Learned estimates of DFT results:

- Y12SnSi4S28 (space group P1, no. 1): ML-HSE06+D3 (remark: without LO-TO splitting) top optical phonon 573 cm-1
- ScNbO4 (space group Pnc2, no. 30), zirconium substitutional on scandium (Zr_Sc): ML-HSE06 hybrid DFT (remark: further charges may be stable) transition level above valence band (+1/0) 4.24 eV
- Fm-3m VN(100) on P63/mmc MoSe2(0001): ML-r2SCAN+rVV10 with HSE06 band edges (remark: this method failed a lab check) electron barrier 0.26 eV
- SrNiRhCu (space group R3m, no. 160): ML-r2SCAN meta-GGA bulk modulus 85 GPa
- CsTl2YF6 (space group R-3, no. 148): ML-r2SCAN meta-GGA static permittivity 14.2
- F-43m CdTe(100) on P3121 BaZnO2(01-12): ML-r2SCAN+rVV10 with HSE06 band edges valence offset (film less substrate) 1.41 eV
- film of CoAl(110) on LiGaO2(010) (β-NaFeO2 structure): ML-r2SCAN+rVV10 (remark: this method failed a lab check) work of separation 1.54 J/m²
- Ge39Si16As31Te14 glass: ML-r2SCAN+D3 (remark: a learned potential made the glass) formation energy 0.02 eV/atom
- RuAl(110) [Pm-3m]/Cu(100) [Fm-3m] stack, coincidence cell 2: ML-r2SCAN+rVV10 (remark: this method failed a lab check) work of separation 3.70 J/m²
- K2Mg5As4 (space group Cmcm): ML-r2SCAN meta-GGA hole mass 0.90 m_e
- SnZrO4 (space group Pban, no. 50), (021) face: ML-r2SCAN meta-GGA surface energy 1.44 J/m2
- Pd (space group Fm-3m), dilute Nb solute: ML-r2SCAN meta-GGA heat of solution from its element -2.61 eV
- KTaO3/LaAl0.25Sc0.75O3 on K0.5Ag0.5Ta0.75Sb0.25O3(001): an ML model of a dielectric-dependent hybrid + spin-orbit coupling (remark: this method failed a lab check) hole barrier from the first layer into the second -0.14 eV
- Si6Sb36Se58 glass: an ML model of a learned potential density 4.85 g/cm³
- CsSrScF6 (space group Imma, no. 74): ML-GW (G0W0 from r2SCAN) estimated band gap 10.93 eV
- Na2KAg3As2 (space group R-3m, no. 166): ML-HSE06 hybrid DFT estimated band gap 1.00 eV
- Ca4Au3Pb (space group R3c): ML-r2SCAN meta-GGA plasma frequency 3.03 eV
- 62MgO·19SiO2·19GeO2 glass: ML-r2SCAN with HSE06's shift (remark: a learned potential made the glass; this method failed a lab check) estimated Tauc gap 4.66 eV
- Pt(100) [Fm-3m] on a MgSb2O6(100) [P42/mnm] substrate: ML-r2SCAN+rVV10 with HSE06 band edges (remark: this method failed a lab check) electron barrier 0.57 eV
- Sc/4H-SiC(000-1) metal-semiconductor junction: ML-r2SCAN with HSE06 band edges (remark: this method failed a lab check) electron barrier 1.08 eV
- MgAu/Ge(111) metal-semiconductor junction: ML-r2SCAN meta-GGA interface energy 0.69 J/m²
- MnBSe2F (space group P-1, no. 2): ML-r2SCAN+rVV10 (remark: without LO-TO splitting) top optical phonon 1175 cm-1
- CsBa2ScNbSbS8 (space group C2/m, no. 12), V_Ba migration, ion charge: 2, path: the easiest: ML-HSE06 on a learned potential's paths migration barrier 1.29 eV
- BaLa2PtO5 (space group P4/mbm, no. 127): ML-r2SCAN meta-GGA (remark: without LO-TO splitting) top optical phonon 705 cm-1